Estimates for ideal, clean interfaces

compound & functional & remark & W$_{sep}$ [J/m²] \\
\hline
Cmcm Fe3Al2Si4(010) on R-3c Ga2O3(01-12) & ML-r2SCAN+rVV10 & this method failed a lab check: work of separation & 1.9 \\
Fm-3m Al(100) on Pna21 CdP2(100) & ML-r2SCAN+rVV10 & this method failed a lab check: work of separation & 0.9 \\
SrGa$_{4}$(112) on Ir(110) & ML-r2SCAN+rVV10 & - & 3.8 \\
PtSn(10$\bar{1}$0) on CeO$_{2}$(111) & ML-r2SCAN+rVV10 & this method failed a lab check: work of separation & 0.9 \\
Pnma ZrPtGe(001) on Pa-3 MgSe2(100) & ML-r2SCAN+rVV10 & this method failed a lab check: work of separation & 1.5 \\
La$_{3}$TaO$_{7}$(110) on ε-GaSe(0001) & ML-r2SCAN+rVV10 & - & 0.3 \\
TaC(100) on CdTe(110) & ML-r2SCAN+rVV10 & this method failed a lab check: work of separation & 0.7 \\
RuAl(100) on Nb$_{3}$B$_{2}$(110) & ML-r2SCAN+rVV10 & - & 6 \\
Cu$_{3}$Au(100) on NiGe(001) & ML-r2SCAN+rVV10 & - & 3 \\
Pd$_{7}$Se$_{4}$(100) on Sr$_{3}$SnO(100) & ML-r2SCAN+rVV10 & - & 2.2 \\
YIr$_{2}$(111) on CuBSe$_{2}$(103) & ML-r2SCAN+rVV10 & this method failed a lab check: work of separation & 2.6 \\
TbHg(111) on BaAl$_{2}$O$_{4}$(0001) & ML-r2SCAN+rVV10 & this method failed a lab check: work of separation & 2.6 \\
P4/mbm Hf3Si2(100) on Fm-3m Pb(110) & ML-r2SCAN+rVV10 & - & 2.2 \\
Al(111) on Ti-ended Ti5Si3(10−11) (Mn5Si3 structure) & ML-r2SCAN+rVV10 & this method has passed no lab check, and failed one on pairs that react & 3 \\
Fm-3m Al(110) on I4mm BaSrTi2O6(100) [perovskite (110)] & ML-r2SCAN+rVV10 & this method failed a lab check: work of separation & 1.7 \\
Pnma Sr2Ge(100) on Fd-3m ZnAl2S4(100) & ML-r2SCAN+rVV10 & - & 1.4 \\
CaAg(001) on ZnTe(100) & ML-r2SCAN+rVV10 & this method failed a lab check: work of separation & 1.3 \\
Ti(0001) on Nb$_{3}$Si$_{2}$(111) & ML-r2SCAN+rVV10 & - & 4.4 \\
Bi$_{2}$O$_{2}$Se(103) on RbGeI$_{3}$(110) & ML-r2SCAN+rVV10 & - & 0.2 \\
BaAgP(11-20) [P6₃/mmc]/LiCoO₂(0001) [R-3m] & ML-r2SCAN+rVV10 & - & 1.3 \\
hexagonal C(0001) on SnTe(111) & ML-r2SCAN+rVV10 & this method failed a lab check: work of separation & 0.3 \\
I4/mmm NbPd3(001) on F-43m InSb(110) & ML-r2SCAN+rVV10 & this method failed a lab check: work of separation & 2.3 \\
P21/c MoO2(100) on P-6m2 MoC(11-20) & ML-r2SCAN+rVV10 & - & 3 \\
CaGeN$_{2}$(001) on SrMnO$_{3}$(100) & ML-r2SCAN+rVV10 & - & 3.2 \\